Formula & Space group & Functional & Static ε_r \\
\hline
Tl₅MnCl₈ (thallium manganese chloride) & Cmmm & ML-r²SCAN+U+rVV10 and HSE06 & 14.0 \\
Mg₂Cd₂O₃S & Cc & ML-r²SCAN and r²SCAN+rVV10 & 8.0 \\
lithium iron(III) oxide & I4₁/amd & ML-r²SCAN+U, with HSE06's ε∞ & 28.1 \\
Ba(SCN)2 & C2/c & ML-r²SCAN & 6.39 \\
PbHReO₄·H₂O & Cc & ML-r²SCAN & 14.5 \\
SnVO(PO₄) & P1̄ & ML-r²SCAN+U and HSE06 & 21.5 \\
Li26AgBi9 & P31m & ML-r²SCAN and r²SCAN+rVV10 & 17.1 \\
BaK₂SiS₄ & I222 & ML-r²SCANh & 8.6 \\
strontium scandate & Cmcm & ML-r²SCAN & 21.0 \\
Mg2Cu2OF6 & Pna21 & ML-r²SCAN & 6.51 \\
BiCu₃Fe₄O₁₂ (bismuth copper iron oxide) & Pm & ML-r²SCAN+U and HSE06 & 24.8 \\
Zn₂HfGeO₆ & I4mm & ML-r²SCAN & 19.7 \\